1. CuCa14GaO16 (Pmmm): ML-DFT-r2SCAN vibrational Helmholtz energy A_vib at 298 K 27 meV atom⁻¹
2. C4H7K3O12P2 (P-1): ML-r2SCAN+rVV10 vibrational Helmholtz energy A_vib at 298 K 127 meV atom⁻¹
3. Cs2LiScCl6 (Fm-3m): ML-r2SCAN+rVV10 vibrational Helmholtz energy A_vib at 298 K -37 meV atom⁻¹
4. Ge2Sb6O (Pmmm): ML-r2SCAN+rVV10 vibrational Helmholtz energy A_vib at 298 K -43 meV atom⁻¹
5. tribarium diphosphide (Ia-3): ML-r2SCAN+rVV10 vibrational Helmholtz energy A_vib at 298 K -55 meV atom⁻¹
6. SmPaO4 (Fd-3m): ML-DFT-r2SCAN vibrational Helmholtz energy A_vib at 298 K 26 meV atom⁻¹
7. Mg2HgCdS4 (I-42m): ML-r2SCAN+rVV10 vibrational Helmholtz energy A_vib at 298 K -15 meV atom⁻¹
8. C20H20InB2O8 (P-1): ML-r2SCAN+rVV10 vibrational Helmholtz energy A_vib at 298 K 188 meV atom⁻¹